orthorhombic Sr5As2S2 in Pmc21, no. 26
functional: an ML model of an optimally tuned hybrid with spin-orbit coupling
estimated E_gap: 2.0 eV

rhombohedral SrMgSeS in R3m, no. 160
functional: ML-HSE06+D3
estimated E_gap: 3.2 eV

monoclinic Ca2(CN2)Cl2 in C2/m, no. 12
functional: ML-hybrid DFT (HSE06)
estimated E_gap: 5.8 eV

cubic zirconium pyrovanadate in Pa-3, no. 205
functional: ML-hybrid DFT (HSE06)
estimated E_gap: 4.0 eV

triclinic RbBiO(TeO4) in P-1, no. 2
functional: ML-evGW0
estimated E_gap: 4.9 eV

orthorhombic Ga3AsSe3 in C2221, no. 20
functional: ML-hybrid DFT (HSE06)
estimated E_gap: 1.6 eV

cubic Ba2GaSbO6 in Fm-3m, no. 225
functional: ML-hybrid DFT (HSE06)
estimated E_gap: 2.1 eV

TlCu2PaCl8 in C2
functional: ML-hybrid DFT (HSE06)
estimated E_gap: 2.2 eV

monoclinic KTlZnCl4 (potassium thallium zinc chloride) in P21/m, no. 11
functional: ML-hybrid DFT (HSE06)
estimated E_gap: 5.3 eV

triclinic TiTa2Te6 (titanium tantalum telluride) in P-1, no. 2
functional: ML-hybrid DFT (HSE06)
estimated E_gap: 0.0 eV

trigonal Rb3CdNp2O9 (rubidium cadmium neptunium oxide) in P3m1, no. 156
functional: ML-hybrid DFT (HSE06)
estimated E_gap: 2.8 eV

monoclinic Rb2ZrAtIF4 in C2/c, no. 15
functional: ML-hybrid DFT (HSE06)
estimated E_gap: 3.9 eV

monoclinic Cs2SeO2F4 in C2/m, no. 12
functional: ML-hybrid DFT (HSE06)
estimated E_gap: 5.4 eV

K2PuSnTe4 in P-6m2
functional: ML-hybrid DFT (HSE06)
estimated E_gap: 0.0 eV

monoclinic LiCdHfNbO6 in Pc, no. 7
functional: ML-hybrid DFT (HSE06)
estimated E_gap: 4.8 eV

triclinic CsMnPdF6 (cesium manganese palladium fluoride) in P-1, no. 2
functional: ML-hybrid DFT (HSE06)
estimated E_gap: 2.8 eV

CsRbSn2I6 in P21/m
functional: ML-hybrid DFT (HSE06)
estimated E_gap: 1.7 eV

monoclinic Ag2SnTe2 (silver tin telluride) in Pm, no. 6
functional: ML-G0W0 with spin-orbit coupling
estimated E_gap: 0.6 eV

Ga5N3Se3 in Pmm2
functional: ML-hybrid DFT (HSE06)
estimated E_gap: 1.2 eV

monoclinic GeICl2 in P21/c, no. 14
functional: ML-hybrid DFT (HSE06)
estimated E_gap: 3.5 eV

trigonal Ba2TeMg in P31m, no. 157
functional: ML-HSE06+D3
estimated E_gap: 0.0 eV

triclinic Rb3La2BiSe6 (rubidium lanthanum bismuth selenide) in P-1, no. 2
functional: ML-hybrid DFT (HSE06)
estimated E_gap: 3.1 eV

LiAgVO3(OH) in P21
functional: ML-DD-r²SCANH with spin-orbit coupling
estimated E_gap: 4.8 eV

triclinic Mg2FeS3 (magnesium iron sulfide) in P-1, no. 2
functional: ML-hybrid DFT (HSE06)
estimated E_gap: 2.6 eV

monoclinic TlSrTaS4 (thallium strontium tantalum sulfide) in P21/m, no. 11
functional: ML-G0W0 with spin-orbit coupling
estimated E_gap: 3.8 eV

hexagonal SrIn2P2 (strontium indium phosphide) in P63/mmc, no. 194
functional: ML-DD-RSH-CAM with spin-orbit coupling
estimated E_gap: 1.0 eV

orthorhombic Ti3PdO (titanium palladium oxide) in Cmcm, no. 63
functional: ML-hybrid DFT (HSE06)
estimated E_gap: 0.0 eV

monoclinic Cu2AgP6 (copper silver phosphide) in P21/c, no. 14
functional: ML-GW (G0W0 from r²SCAN)
estimated E_gap: 1.2 eV

monoclinic ZnMoS2N4Cl2 in Pc, no. 7
functional: ML-hybrid DFT (HSE06)
estimated E_gap: 1.9 eV

monoclinic NaAsSeS in Cc, no. 9
functional: an ML model of an optimally tuned hybrid with spin-orbit coupling
estimated E_gap: 2.0 eV

orthorhombic Ba2TmYSe5 (barium thulium yttrium selenide) in Cmc21, no. 36
functional: ML-hybrid DFT (HSE06)
remark: 4f levels left out
estimated E_gap: 2.1 eV

monoclinic Sr3Al2P4 (strontium aluminum phosphide) in C2/c, no. 15
functional: ML-hybrid DFT (HSE06)
estimated E_gap: 2.0 eV